CaBi2O4 in R-3m
functional: ML-r²SCAN+rVV10
shear modulus: 17 GPa

Rb6I3Br2Cl in R-3
functional: ML-r²SCAN+rVV10
bulk modulus: 13 GPa

amorphous SiO2/HfO2 with an oxide layer of 75% W and 25% Dy
functional: ML-r2SCAN
remark: a learned potential made the glass; this method failed a lab check; the HfO2 is largely crystalline
threshold shift: -0.20 V

Cd0.375Mg0.625Se/ZnSe0.625Te0.375 on Ge(110)
functional: ML-HSE06 with spin–orbit coupling
remark: this method failed a lab check
electron barrier from the first layer into the second: 0.3 eV